# Properties predicted by machine learning for materials that may not exist

CoK2O6S2 (C2/m, No. 12) / ML-r²SCAN+U and HSE06 / electronic permittivity: 2.72
a-Sn0.46Ge0.34Hf0.2O2 / ML-DFT (r2SCAN) (remark: a learned potential made the glass) / static dielectric constant: 13.0
NiO3Ta (R-3, No. 148), point defect Cl_O / ML-hybrid DFT (HSE06) (remark: further charges may be stable) / transition level above valence band (+1/0): 1.20 eV
BeCa2N2 (C2/m, No. 12), point defect N_i / ML-r²SCAN with HSE06 band edges (remark: further charges may be stable) / transition level above valence band (+1/0): 0.73 eV
sodium tantalate (010) (orthorhombic perovskite structure)–lanthanum (001) interface / ML-r²SCAN+rVV10 (remark: this method failed a lab check) / work of separation: 1.34 J/m²
AsCsMn (P4/nmm, No. 129) / ML-DFT (r2SCAN) (remark: without LO-TO splitting) / highest zone-center phonon: 216 cm⁻¹
MnTa2Zn9 (Cmcm, No. 63) / ML-r²SCAN+rVV10 / formation energy: -0.05 eV per atom
VNi3 deposited on silicon (110), with interfacial Hf / ML-DFT (r2SCAN) / interface energy: -0.25 J/m²
GaAlP2 (P-4m2), (001) surface, from the bulk band edges / ML-DFT (r2SCAN) / ionization energy: 5.31 eV
SrIn2Ag (P4/mmm), (110) surface / ML-DFT (r2SCAN) / work function: 3.26 eV
Cs2La3O15Sb3Te2 (F-43m, No. 216), point defect V_O (q = 0), O-rich limit / ML-hybrid DFT (HSE06) / formation energy: 2.44 eV
C7H13N3O5 (P21) / ML-r²SCAN+rVV10 / estimated band gap: 4.51 eV